ML estimates for known or invented materials:

We ran ML-DFT-r2SCAN on Na2La3CdOsN7 in P6_3mc, no. 186 and found that its formation energy per atom is -0.7 eV atom⁻¹.